{"formula": "titanium barium oxide TiBa2O4", "sg": "P4_2/mbc", "xc": "an ML model of an optimally tuned hybrid with spin-orbit coupling", "predicted E_gap [eV]": 4.5}
{"formula": "Pt-V compound PtV", "sg": "Pm-3m", "case": "interchange of one Pt atom and one V atom, charge: 0", "xc": "ML-r2SCAN meta-GGA", "swap energy ΔE_swap for two nearby atoms [eV]": 1.4}
{"formula": "LiTlP2O7", "sg": "P2_1", "xc": "ML-r2SCAN meta-GGA", "electron effective mass [m_e]": 0.7}
{"formula": "ThCr2Si2-type LaPd2As2(1 1 2)", "xc": "ML-DFT (PBEsol)", "WF [eV]": 4.0}
{"formula": "strontium lutetium titanium oxide Sr6LuTi3O14", "sg": "P4mm", "xc": "ML-HSE06 hybrid DFT", "predicted E_gap [eV]": 0.0}
{"formula": "calcium copper germanide Ca6Cu3Ge5", "sg": "Cm", "xc": "ML-r2SCAN meta-GGA", "shear elastic modulus [GPa]": 35}
{"formula": "Mn-Co-Rh-Ga compound MnCoRhGa", "sg": "F-43m", "case": "neutral Rh-site vacancy, Rh-rich", "xc": "ML-r2SCAN meta-GGA", "defect formation enthalpy ΔHf [eV]": 1.6}
{"formula": "PtSi2O6(2 1 0)", "sg": "P2_1/c", "xc": "ML-r2SCAN meta-GGA", "γ_surf [J/m^2]": 1.4}